# Predictions of a model fitted to DFT for possibly hypothetical materials

La3RhSb (Pnma) | ML-r²SCAN | orientation-averaged linear expansion coefficient α(300 K): 11 10⁻⁶/K
Mg$_{3}$MnGe$_{2}$O$_{8}$ (No. 26) | ML-r2SCAN+U | predicted energy gap: 2.0 eV
SnSeS (No. 156), H at an interstitial site (H$_\text{i}$) | ML-HSE (remark: further charges may be stable) | transition level ε(0/+) measured from the VBM: 1.6 eV
glassy Ge$_{0.32}$Te$_{0.07}$Se$_{0.39}$S$_{0.22}$ | an ML model of a learned potential | mass per unit volume: 3.7 g/cm3
crystalline PtNb/a-ZrO$_{2}$ | ML-r²SCAN (remark: a learned potential made the glass; this method failed a lab check) | effective work function: 4.1 eV
amorphous B40Si39In21 oxide | ML-r2SCAN+rVV10 (remark: a learned potential made the glass) | density (d): 3.1 g/cm3
V$_{3}$La/a-HfO$_{2}$ | ML-r²SCAN (remark: a learned potential made the glass) | unrelaxed work of adhesion: 2.8 J m-2
V(110) on CoSi(001) (FeSi structure) | ML-r2SCAN+rVV10 (remark: this method failed a lab check) | separation work: 4.7 J m-2